(111)-oriented Ru2MnSi surface (Fm-3m, no. 225) | ML-DFT (r2SCAN) | work function Φ: 4.34 eV
(101)-oriented NdMn2Si2 surface (I4/mmm, no. 139) | ML-DFT (r2SCAN) | work function Φ: 3.24 eV